# Neural-network predictions for materials that may not exist (not calculations)

ML-r2SCAN run on AlP (001) contacted by Ni3B finished: interface energy E_int = 1.00 J m⁻²
ML-r2SCAN and r2SCAN+rVV10 run on triclinic SrAg2SiTe3S (P1) finished: optical permittivity ε_opt = 8.0
ML-r2SCAN+rVV10 run on Ta (111)/SnS2 monolayer contact finished: energy per unit area to separate the interface into unrelaxed slabs = 8.95 J m⁻²
ML-r2SCAN run on monoclinic SrHf2CoRu (P2/c) finished: plasma frequency = 2.60 eV
ML-r2SCAN run on orthorhombic LuSn3 (Cmcm) finished: plasma frequency = 5.11 eV
ML-HSE06 run on NaVO2F2 (P21), interstitial C (remark: further charges may be stable) finished: (+/0) CTL above the VBM = 3.21 eV
ML-HSE06 run on Ba3AlN3 (P21/c), Zr on Al's site (remark: further charges may be stable) finished: (0/-) CTL above the VBM = 2.38 eV
ML-r2SCAN run on tetragonal Li3La3YAgTe6Se2 (P-42_1m) finished: effective mass (holes) = 0.66 m0